Machine-learning estimates, not calculations

Crystal & Theory & Remark & Work of separation [J/m²] \\
\hline
hexagonal MnAs (10$\bar{1}$0)/tetragonal TiSb$_{2}$ (112) interface & ML-predicted r²SCAN+rVV10 & - & 1.58 \\
Re (0001) on top of rock salt-structured TiC (001) & ML-predicted r²SCAN+rVV10 & this method has passed no lab check, and failed one on pairs that react & 3.98 \\
P-3m1 SiTe2(0001) on Fm-3m Ir(111) & ML-predicted r²SCAN+rVV10 & - & 1.98 \\
tetragonal MnPd (110)/hexagonal SrP (10$\bar{1}$0) interface & ML-predicted r²SCAN+rVV10 & this method failed a lab check: work of separation & 1.91 \\
Au (001) on top of Si$_{3}$N$_{4}$ (0001) (β-silicon nitride type) & ML-predicted r²SCAN+rVV10 & this method failed its lab check & 1.08 \\
L12 NbRh$_{3}$ (100)/fluorite-type PtIn$_{2}$ (110) interface & ML-predicted r²SCAN+rVV10 & - & 3.18 \\
tetragonal NbPd$_{3}$ (112)/CsCl-type PrHg (111) interface & ML-predicted r²SCAN+rVV10 & - & 2.64 \\
cubic MgAg (111)/cubic Ba$_{3}$SnO (100) interface & ML-predicted r²SCAN+rVV10 & - & 1.52 \\
P63/mmc Zr(0001) on I-42d MgSiAs2(110) & ML-predicted r²SCAN+rVV10 & this method failed a lab check: work of separation & 2.58 \\
rhombohedral Ti$_{2}$O$_{3}$ (01$\bar{1}$2)/tetragonal Pd$_{4}$Se (001) interface & ML-predicted r²SCAN+rVV10 & - & 2.54 \\
hexagonal Pt$_{2}$Si$_{3}$ (0001)/hexagonal NbSe$_{2}$ (0001) interface & ML-predicted r²SCAN+rVV10 & - & 1.06 \\
cubic ScPd$_{3}$ (111)/cubic MgAl$_{2}$O$_{4}$ (111) interface & ML-predicted r²SCAN+rVV10 & this method failed a lab check: work of separation & 2.84 \\
Pbcn W2C(010) on Pm-3m SrMnO3(111) & ML-predicted r²SCAN+rVV10 & this method failed a lab check: work of separation & 3.49 \\
tetragonal Mo$_{2}$B (001)/orthorhombic In$_{4}$Se$_{3}$ (010) interface & ML-predicted r²SCAN+rVV10 & this method failed a lab check: work of separation & 1.73 \\
hexagonal WC (10$\bar{1}$1)/cubic MgS (100) interface & ML-predicted r²SCAN+rVV10 & this method failed a lab check: work of separation & 1.8 \\
hexagonal Nd (0001)/hexagonal Ti$_{3}$Se$_{4}$ (10$\bar{1}$0) interface & ML-predicted r²SCAN+rVV10 & - & 2.01 \\